Estimates from a network trained on simulations (not first-principles results):

1. intermetallic Sc₃Pb₂ (P4/mbm, No. 127), (201)-oriented surface: ML-DFT (r2SCAN) surface energy 1.01 J/m2
2. lanthanum yttrium magnesium carbide (La₂YMgC) (P4/mmm, No. 123), (112)-oriented surface: ML-DFT (r2SCAN) surface energy 0.86 J/m2
3. Na2ThUCl12 (I-4m2), (112) surface: ML-DFT (r2SCAN) surface energy 0.08 J/m2
4. Ba₇Sr₆H₁₈Rh₃Au₃ (Fm3̄m, No. 225), (110)-oriented surface: ML-DFT (r2SCAN) surface energy 0.55 J/m2
5. spiroffite (Mn₂Te₃O₈), (001)-oriented surface: ML-DFT (r2SCAN) surface energy 0.36 J/m2
6. intermetallic TaPd₇Pt₄ (P1̄, No. 2), (11̄0)-oriented surface: ML-r2SCAN+rVV10 surface energy 2.12 J/m2
7. Cr7Re6 (R-3m), (10-11) surface: ML-DFT (r2SCAN) surface energy 3.19 J/m2
8. Ca₂GeS₄ (Cc, No. 9), (010)-oriented surface: ML-r2SCAN+rVV10 surface energy 0.63 J/m2
9. intermetallic Al₃Ag₇Cu₂ (P1, No. 1), (001)-oriented surface: ML-DFT (r2SCAN) surface energy 0.98 J/m2
10. SrSc2Se4 (Pnma), (111) surface: ML-r2SCAN+rVV10 surface energy 0.84 J/m2
11. CdSe (I-4), (121) surface: ML-r2SCAN+rVV10 surface energy 0.51 J/m2
12. intermetallic Ca₂MgPd₃ (R3̄m, No. 166), (202̄5)-oriented surface: ML-DFT (r2SCAN) surface energy 1.02 J/m2